Task: estimate the ML-r2SCAN+rVV10 result for Si0.65Ga0.26Ti0.09O1.87 glass (remark: a learned potential made the glass).
Answer: energy of formation -2.75 eV atom⁻¹

Task: estimate the ML-r2SCAN+rVV10 result for Na2CaSe2 in R-3m, no. 166.
Answer: estimated band gap 2.94 eV

Task: estimate the ML-HSE06+D3 result for Ag2ZnSiSe3O in Cm.
Answer: estimated band gap 1.45 eV

Task: estimate the ML-r2SCAN+rVV10 with HSE06 band edges result for Cu(001) on ZnAl2O4(001) (spinel structure).
Answer: Schottky barrier to the conduction band 2.42 eV

Q: What does ML-r2SCAN+rVV10 give for Sr2Al2O5 in P-3?
A: The bulk modulus B0 is 98 GPa.

Task: estimate the ML-DFT-r2SCAN result for MgLaZn4 in Imm2, no. 44.
Answer: ΔEf -0.30 eV atom⁻¹

Q: What does ML-DFT-r2SCAN give for BaSr3La3YGe11 in Cmcm?
A: The bulk modulus B0 is 55 GPa.

Task: estimate the ML-DFT-r2SCAN result for the (110) face of K2ZnSnO4 in I-4, no. 82.
Answer: E_surf 0.70 J m⁻²

Q: What does ML-r2SCAN+rVV10 give for Ag0.05Ge0.08Te0.74S0.13 glass (remark: a learned potential made the glass)?
A: The density is 5.51 g/cm3.

Task: estimate the ML-DFT-r2SCAN result for a neutral Se vacancy in Ag2MgGeSe4 in I-42m (Se-rich).
Answer: defect formation energy 1.96 eV

Q: What does ML-r2SCAN+D3 give for amorphous As51Te9Se40 (remark: a learned potential made the glass)?
A: The ΔEf is 0.03 eV atom⁻¹.

Q: What does ML-DFT-r2SCAN give for the Fe/AlN (000-1) interface?
A: The interface energy per unit area is 4.55 J m⁻².

Q: What does ML-r2SCAN+rVV10 with HSE06 band edges give for Y(0001) on Ti-ended CaTiO3(010) (orthorhombic perovskite structure)?
A: The Schottky barrier to the conduction band is 0.10 eV.

Task: estimate the ML-r2SCAN+rVV10 result for the (100) surface of AgAlSiTe4 in I-4.
Answer: valence band maximum below the vacuum level 5.35 eV

Q: What does ML-DFT-HSE06 give for Ba6BiP3 in P2_1/m, no. 11?
A: The estimated band gap is 0.96 eV.

Q: What does ML-r2SCAN with HSE06 band edges give for α-FeSi2 on InAlAs2(001) (remark: this method failed a lab check)?
A: The Schottky barrier to the conduction band is 0.60 eV.